A fitted model's guesses for materials that may not exist (not simulated directly)

ML-r²SCAN+rVV10 with HSE06 band edges predicts that monolayer ZrS3 on AuAl2(111) (remark: this method failed a lab check) has an n-SBH of 0.2 eV.

ML-r²SCAN+rVV10 with HSE06 band edges gives the As(0001)/GaSe monolayer junction (remark: this method failed a lab check) an n-SBH of 1.0 eV.

ML-r²SCAN+rVV10 with HSE06 band edges gives the Tl(10-10)/MoSSe monolayer (S side down) junction (remark: this method failed a lab check) an n-SBH of 0.2 eV.

ML-r²SCAN+rVV10 with HSE06 band edges gives the VTe2/HfSe2 monolayer junction (remark: this method failed a lab check) an n-SBH of 0.3 eV.

ML-r²SCAN+rVV10 with HSE06 band edges predicts that the Pd(100)/GaTe monolayer junction (remark: this method failed a lab check) has an n-SBH of 1.0 eV.

ML-r²SCAN+rVV10 with HSE06 band edges gives the Nb(110)/WS2 monolayer junction (remark: this method failed a lab check) an n-SBH of 0.8 eV.

ML-r²SCAN+rVV10 with HSE06 band edges gives monolayer antimonene on CuZn(110) (remark: this method failed a lab check) an n-SBH of 0.6 eV.

ML-r²SCAN+rVV10 with HSE06 band edges gives the RhTe2/BiOCl monolayer junction (remark: this method failed a lab check) an n-SBH of 0.4 eV.